Neural-network predictions for possibly hypothetical materials (not first-principles results):

Q: What does ML-r2SCAN with HSE06 band edges give for TiH2 on Si (001), with interfacial Sb (remark: this method failed a lab check)?
A: The E_c − E_F at the interface is 0.23 eV.

Q: What does ML-r2SCAN with HSE06 band edges give for InP3 on InGaAs2(110) (remark: this method failed a lab check)?
A: The E_c − E_F at the interface is -0.03 eV.

Task: estimate the ML-r2SCAN with HSE06 band edges result for Pt3Pb on c-BN(110) (remark: this method failed a lab check).
Answer: E_c − E_F at the interface 2.70 eV

Task: estimate the ML-r2SCAN with HSE06 band edges result for Y5Sn3 on GaN (000-1) (remark: this method failed a lab check).
Answer: E_c − E_F at the interface 0.69 eV

Q: What does ML-r2SCAN with HSE06 band edges give for In on 6H-SiC (0001) (remark: this method failed a lab check)?
A: The E_c − E_F at the interface is 1.00 eV.

Task: estimate the ML-r2SCAN with HSE06 band edges result for Cr3Ge on 3C-SiC (110) (remark: this method failed a lab check).
Answer: E_c − E_F at the interface 0.49 eV

Q: What does ML-r2SCAN with HSE06 band edges give for FeSn on 3C-SiC (001) (remark: this method failed a lab check)?
A: The E_c − E_F at the interface is 0.41 eV.

Q: What does ML-r2SCAN with HSE06 band edges give for Pd5B2 on Si(110) (remark: this method failed a lab check)?
A: The E_c − E_F at the interface is 0.59 eV.

Q: What does ML-r2SCAN with HSE06 band edges give for PdGa5 on InGaAs2 (001) (remark: this method failed a lab check)?
A: The E_c − E_F at the interface is 0.01 eV.

Task: estimate the ML-r2SCAN with HSE06 band edges result for Au2Pb on ZnO(10-10) (remark: this method failed a lab check).
Answer: E_c − E_F at the interface 0.07 eV

Task: estimate the ML-r2SCAN with HSE06 band edges result for CuS on Ge (110) (remark: this method failed a lab check).
Answer: E_c − E_F at the interface 0.50 eV

Q: What does ML-r2SCAN with HSE06 band edges give for RhO2 on InAlAs2 (001) (remark: this method failed a lab check)?
A: The E_c − E_F at the interface is 1.08 eV.

Task: estimate the ML-r2SCAN with HSE06 band edges result for ZrNi2Ga on O-terminated diamond (001) (remark: this method failed a lab check).
Answer: E_c − E_F at the interface 3.33 eV

Q: What does ML-r2SCAN with HSE06 band edges give for NbO on H-terminated diamond (111) (remark: this method failed a lab check)?
A: The E_c − E_F at the interface is 4.65 eV.

Q: What does ML-r2SCAN with HSE06 band edges give for TaPt3 on β-Ga2O3 (-201) (remark: this method failed a lab check)?
A: The E_c − E_F at the interface is 0.31 eV.

Task: estimate the ML-r2SCAN with HSE06 band edges result for VNi3 on AlGaAs2(001) (remark: this method failed a lab check).
Answer: E_c − E_F at the interface 0.97 eV

Q: What does ML-r2SCAN with HSE06 band edges give for HfB2 on Si(110), with segregated Mo (remark: this method failed a lab check)?
A: The E_c − E_F at the interface is 0.45 eV.

Q: What does ML-r2SCAN with HSE06 band edges give for ErH2 on Si (110), with interfacial Sc (remark: this method failed a lab check; 4f levels left out)?
A: The E_c − E_F at the interface is 0.30 eV.

Q: What does ML-r2SCAN with HSE06 band edges give for IrSn2 on 3C-SiC (001) (remark: this method failed a lab check)?
A: The E_c − E_F at the interface is 0.75 eV.

Q: What does ML-r2SCAN with HSE06 band edges give for ScGa2 on 4H-SiC (000-1) (remark: this method failed a lab check)?
A: The E_c − E_F at the interface is 1.33 eV.

Task: estimate the ML-r2SCAN with HSE06 band edges result for NiSn3 on c-BN (001) (remark: this method failed a lab check).
Answer: E_c − E_F at the interface 3.26 eV

Task: estimate the ML-r2SCAN with HSE06 band edges result for Pd2Si on GaN (0001) (remark: this method failed a lab check).
Answer: E_c − E_F at the interface 1.16 eV

Task: estimate the ML-r2SCAN with HSE06 band edges result for ScCo2 on Cd2SeTe (001) (remark: this method failed a lab check).
Answer: E_c − E_F at the interface -0.14 eV

Task: estimate the ML-r2SCAN with HSE06 band edges result for Mo2C on N-terminated diamond(110) (remark: this method failed a lab check).
Answer: E_c − E_F at the interface 2.43 eV